Within ML-r2SCAN meta-GGA, amorphous Sb20Si17Se63 (remark: a learned potential made the glass) is found to have a static dielectric constant ε0 of 12.4. Cu2MnSnTe4 in I-4 was studied in ML-HSE06 hybrid DFT, where its predicted energy band gap equals 0.68 eV. a-Hf–Ti–Y–O (24.3 at.% Hf, 7.1 at.% Ti, 2.4 at.% Y and 66.3 at.% O) was studied in ML-r²SCAN+rVV10 (remark: a learned potential made the glass), where its E equals 143 GPa. Within ML-HSE06 hybrid DFT, the (100) surface of Sb2O3 in P21/c (from the bulk band edges) is found to have an ionization energy of 5.83 eV. Within ML-r²SCAN+U and HSE06, Mg2Mn2VO5 in Immm is found to have an εs of 12.8. Within ML-r²SCAN+rVV10, TaPd2Te2 (2L) (remark: this method failed a lab check) is found to have a work of adhesion (Wad) of 0.374 J/m2. SnRh2Ge in P-3 was studied in ML-r2SCAN meta-GGA, where its compression modulus equals 151 GPa. Within ML-r2SCAN meta-GGA, the (110) surface of Zr5Ru4Al in P4/mmm is found to have an E_vac − EF of 4.17 eV. Within ML-RPBE, the (112) surface plane of La3Ac4Te8 in No. 139 is found to have an E_vac − EF of 2.80 eV. Within ML-r²SCAN on a learned potential's paths, migration of the Ba interstitial in Ba3SmRhO6 in No. 167 (ion charge: 2, path: the easiest) is found to have a diffusion barrier of 0.38 eV. Within an ML model of a dielectric-dependent hybrid+SOC, a β-Al0.25In0.25Ga1.5O3/β-(AlxGa1−x)2O3 (x = 0.25) heterostructure grown on β-Al1.5Ga0.5O3(−201) (remark: this method failed a lab check) is found to have a conduction band discontinuity ΔEc (positive if higher in the second layer) of 0.35 eV. Within ML-r2SCAN meta-GGA, MgZnBeO3 in No. 15 (300 K) is found to have a κ_lat without phonon-isotope scattering of 16.0 W/(m·K). Within ML-r2SCAN meta-GGA, Y6TiRe3Sn5W6 in Cmmm is found to have a formation enthalpy of -0.33 eV atom⁻¹. rhodium(001) on top of C-terminated ζ-Fe2N-structured ditungsten carbide (110) was studied in ML-r²SCAN+rVV10 (remark: this method failed a lab check), where its separation work equals 4.30 J/m2. BaNiAlGe2 in No. 166 was studied in ML-r2SCAN meta-GGA, where its predicted energy band gap equals 0.00 eV. The (001) surface plane of Fe7Ge in No. 139 was studied in an ML model of the study of adsorption in HSE06+D4 (starting from r²SCAN's structures), where its H* adsorption energy ΔE_ads (hybrid DFT, HSE06+D4) equals -0.68 eV.